Machine-learning estimates for possibly hypothetical materials.

Q: What does ML-r²SCAN with hybrid band edges give for Si with an a-Al0.5Pr0.5O1.29N0.14 overlayer (remark: a learned potential made the glass; this method failed a lab check; 4f levels left out)?
A: The conduction band offset Ec(Al0.5Pr0.5O1.29N0.14) − Ec(Si) is 1.66 eV.

Task: estimate the ML-r²SCAN with hybrid band edges result for 1L MoS2 with an a-Sc0.9Zn0.1O1.45 overlayer (remark: a learned potential made the glass; this method failed a lab check).
Answer: conduction band offset Ec(Sc0.9Zn0.1O1.45) − Ec(MoS2) 2.77 eV

Task: estimate the ML-r²SCAN with hybrid band edges result for 4H-SiC with an a-Hf0.9As0.1O2.05 overlayer (remark: a learned potential made the glass; this method failed a lab check).
Answer: conduction band offset Ec(Hf0.9As0.1O2.05) − Ec(4H-SiC) 0.89 eV

Task: estimate the ML-r²SCAN with hybrid band edges result for 1L MoSe2 with an a-Hf2Ga2O7 overlayer (remark: a learned potential made the glass; this method failed a lab check).
Answer: conduction band offset Ec(Hf2Ga2O7) − Ec(MoSe2) 1.07 eV

Q: What does ML-r²SCAN with hybrid band edges give for GaAs with an a-N0.6Ti0.4O2.3 overlayer (remark: a learned potential made the glass; this method failed a lab check)?
A: The conduction band offset Ec(N0.6Ti0.4O2.3) − Ec(GaAs) is 1.03 eV.

Q: What does ML-r²SCAN with hybrid band edges give for Si with an a-Ga0.5Si0.5O1.07N0.46 overlayer (remark: a learned potential made the glass; this method failed a lab check)?
A: The conduction band offset Ec(Ga0.5Si0.5O1.07N0.46) − Ec(Si) is 0.73 eV.

Q: What does ML-r²SCAN with hybrid band edges give for GaN with an a-Y0.9Zr0.1O1.55 overlayer (remark: a learned potential made the glass; this method failed a lab check)?
A: The conduction band offset Ec(Y0.9Zr0.1O1.55) − Ec(GaN) is 1.41 eV.

Task: estimate the ML-r²SCAN with hybrid band edges result for GaN with an a-Nb0.9Ba0.1O2.35 overlayer (remark: a learned potential made the glass; this method failed a lab check).
Answer: conduction band offset Ec(Nb0.9Ba0.1O2.35) − Ec(GaN) 0.94 eV

Q: What does ML-r²SCAN with hybrid band edges give for GaN with an a-Al0.6Si0.4O1.03N0.44 overlayer (remark: a learned potential made the glass; this method failed a lab check)?
A: The conduction band offset Ec(Al0.6Si0.4O1.03N0.44) − Ec(GaN) is 2.76 eV.

Q: What does ML-r²SCAN with hybrid band edges give for 4H-SiC with an a-Co0.9Sr0.1O1.45 overlayer (remark: a learned potential made the glass; this method failed a lab check)?
A: The conduction band offset Ec(Co0.9Sr0.1O1.45) − Ec(4H-SiC) is -0.14 eV.

Task: estimate the ML-r²SCAN with hybrid band edges result for GaN with an a-Ga0.6Mg0.4O1.3 overlayer (remark: a learned potential made the glass; this method failed a lab check).
Answer: conduction band offset Ec(Ga0.6Mg0.4O1.3) − Ec(GaN) 0.59 eV

Q: What does ML-r²SCAN with hybrid band edges give for 1L WSe2 with an a-Al0.6Sr0.4O1.3 overlayer (remark: a learned potential made the glass; this method failed a lab check)?
A: The conduction band offset Ec(Al0.6Sr0.4O1.3) − Ec(WSe2) is 2.62 eV.

Q: What does ML-r²SCAN with hybrid band edges give for Ga2AsP with an a-Ta0.9Dy0.1O2.4 overlayer (remark: a learned potential made the glass; this method failed a lab check; 4f levels left out)?
A: The conduction band offset Ec(Ta0.9Dy0.1O2.4) − Ec(Ga2AsP) is 0.82 eV.

Task: estimate the ML-r²SCAN with hybrid band edges result for GaAs with an a-Zr0.9Lu0.1S1.95 overlayer (remark: a learned potential made the glass; this method failed a lab check).
Answer: conduction band offset Ec(Zr0.9Lu0.1S1.95) − Ec(GaAs) 0.80 eV

Q: What does ML-r²SCAN with hybrid band edges give for 1L WSe2 with an a-Nb0.8Hf0.2O2.4 overlayer (remark: a learned potential made the glass; this method failed a lab check)?
A: The conduction band offset Ec(Nb0.8Hf0.2O2.4) − Ec(WSe2) is -0.29 eV.

Q: What does ML-r²SCAN with hybrid band edges give for GaN with an a-B0.8Zn0.2O1.4 overlayer (remark: a learned potential made the glass; this method failed a lab check)?
A: The conduction band offset Ec(B0.8Zn0.2O1.4) − Ec(GaN) is 3.43 eV.